{"formula": "Sn2GaNi4Ca", "sg": "R-3m", "xc": "ML-r²SCAN", "elastic tensor component C13 [GPa]": 45}
{"formula": "Zn8Mg6Ge", "sg": "R-3", "xc": "ML-r²SCAN", "elastic tensor component C13 [GPa]": 39}
{"formula": "Cd12H9Cl2N5OZn2", "sg": "C2/c", "xc": "ML-r2SCAN+rVV10", "elastic tensor component C13 [GPa]": 36}
{"formula": "Sc3ZnS4", "sg": "I4/mmm", "xc": "ML-r²SCAN", "elastic tensor component C13 [GPa]": 44}
{"formula": "InZrB", "sg": "P-3m1", "xc": "ML-r²SCAN", "elastic tensor component C13 [GPa]": 47}
{"formula": "GePSe2", "sg": "P21/m", "xc": "ML-r2SCAN+rVV10", "elastic tensor component C13 [GPa]": 11}
{"formula": "In3AsSe2", "sg": "I4/mmm", "xc": "ML-r²SCAN", "elastic tensor component C13 [GPa]": 38}
{"formula": "Hf3Pd2Si3", "sg": "Cmcm", "xc": "ML-r²SCAN", "elastic tensor component C13 [GPa]": 110}